Fr2AgYF6 (Amm2) by ML-r2SCAN+rVV10 => electron effective mass 0.56 m_e
Pd6Mg5Si(0 1 0) surface (Cmmm, No. 65) by an ML model of the study of adsorption in HSE06+D4 (starting from r2SCAN's structures) => adsorption energy of N by HSE06+D4 0.64 eV